Surrogate-model predictions

ML-predicted r2SCAN+rVV10 gives orthorhombic InS(010) on orthorhombic Sr2PdO3(101) a work of separation of 0.71 J m-2.

ML-predicted r2SCAN+rVV10 predicts that cubic ZrRu(100) on tetragonal W5Si3(100) has a work of separation of 3.69 J m-2.

ML-predicted r2SCAN+rVV10 gives Cu(001) on top of Nb2O5(110) (remark: this method failed a lab check: a work of adhesion's change between two substrates) a work of separation of 1.1 J m-2.

ML-predicted r2SCAN+rVV10 gives orthorhombic Ta5B6(010) on tetragonal PdHg(101) a work of separation of 3.01 J m-2.

ML-predicted r2SCAN+rVV10 gives L12 VIr3(100) on fluorite-type HgF2(110) (remark: this method failed a lab check: work of separation) a work of separation of 3.43 J m-2.

ML-predicted r2SCAN+rVV10 predicts that Zr(0001) on top of 4H-type SiC(10−10) (remark: this method failed its lab check) has a work of separation of 4.24 J m-2.

ML-predicted r2SCAN+rVV10 predicts that γ′-Cu3Al(100) on orthorhombic CaNb2O4(011) (remark: this method failed a lab check: work of separation) has a work of separation of 1.81 J m-2.

ML-predicted r2SCAN+rVV10 gives cubic RuAl(111) on hexagonal Zr(0001) a work of separation of 5.4 J m-2.

ML-predicted r2SCAN+rVV10 predicts that tetragonal Ni2B(211) on hcp Os(0001) has a work of separation of 5.15 J m-2.

ML-predicted r2SCAN+rVV10 predicts that Fm-3m PbTe(110) on Pnma YF3(111) has a work of separation of 0.54 J m-2.

ML-predicted r2SCAN+rVV10 predicts that zinc-blende AlSb(111)B on rhombohedral RbSmSe2(0001) has a work of separation of 0.38 J m-2.

ML-predicted r2SCAN+rVV10 gives P63/mmc Re(10-10) on Fm-3m SrO(100) (remark: this method failed a lab check: work of separation) a work of separation of 1.15 J m-2.